Estimated by a model fitted to DFT

Crystal, Symmetry, System, Theory, Result
3C-SiC, F-43m, single N atom replacing C in the first coordination shell of the F interstitial, estimated HSE06, binding energy (positive if they attract) (Fermi level at the valence band's top) -0.24 eV
2H-WS2, -, substitutional Mo on the W site next to Hf occupying one W site, estimated HSE06, fixed-charge binding energy for Hf_W(-1) + Mo_W(0) → Hf_W–Mo_W(-1) -0.07 eV